Estimates, from a fitted model

For each compound: ML-estimated shear modulus [GPa]; ML-estimated Debye characteristic temperature [K]
Pd₃S, 37.0, 234
BaNi₁.₁₆Co₀.₈₄As₂, 35.5, 263
Si₀.₁₅Ge₀.₈₅Se, 16.3, 209
Yb₀.₀₁Tb₀.₉₉Ga₃Ru (Pm3̄m), 62, 315
MoNbSi, 129, 473
Ni₄Sb₉.₆₃Sn₂.₃₇, 40.3, 238
BeGe2S5, 19.6, 297
GdNb₆Sn₆, 71, 331
SmBiS, 29.9, 196
ErH₆IO₄, 13.4, 255
Mg₀.₉Mn₀.₁H₂O₂, 35.3, 565
Pr₀.₇₁Y₀.₂₉, 16.1, 165
Na₂Mg₈Ga₇N₁₃, 77, 577
CrCoN, 123, 565
NaCaF₃, 31.9, 465
Mg₃Al₂Ge₃O₁₂, 85, 665